Estimates, from a fitted model

Bi₃Se₀.₂₂S₁.₇₈NO₁₁ is characterized by an ML-estimated band gap of 3.51 electronvolts.
As a reference point, intermetallic Yb₃Fe₄In₄ (I4̄3m, cubic) has an ML-estimated lattice constant a of 8.8 Å.